Machine-learning estimates, not calculations

surrogate r2SCAN+rVV10 predicts that a tetragonal Ir3Si(110)/hexagonal Ta2GaC(0001) stack has a separation work of 6.85 J/m2.

surrogate r2SCAN+rVV10 gives Fm-3m LaMg3(100) on Fm-3m HfC(100) a separation work of 2.16 J/m2.

surrogate r2SCAN+rVV10 predicts that a hexagonal MoS2(0001)/orthorhombic CaZrO3(100) stack has a separation work of 0.45 J/m2.

surrogate r2SCAN+rVV10 gives a tetragonal Ta3B2(100)/cubic ZrN(100) stack a separation work of 3.89 J/m2.